- amorphous C53B30Ta17 at 2.711 g/cm³: ML-r2SCAN+rVV10 (remark: a learned potential made the glass) Young's modulus E 369 GPa